Machine-learning estimates, not calculations

According to estimated HSE06, oxygen-site chlorine next to a nickel interstitial in rutile O₂Sn (P4₂/mnm, no. 136) (remark: shallow levels aren't counted) has a triple donor level (3+/2+) above Ev of 1.55 eV.
According to ML-HSE06, O on Zr's site next to Ta on Zr's site in monoclinic ZrO2 (P21/c) (remark: shallow levels aren't counted) has a transition level (3−/4−) above Ev of 4.86 eV.
At the ML-estimated HSE06 level, indium on a lattice site next to a manganese interstitial in diamond-cubic Ge (Fd3̄m, no. 227) (remark: shallow levels aren't counted) shows a donor level (1+/0) above Ev of 0.55 eV.
At the ML-estimated HSE06 level, S on O's site next to interstitial K in β-Ga2O3 (C2/m) (remark: shallow levels aren't counted) shows a transition level (5+/3+) above Ev of 0.87 eV.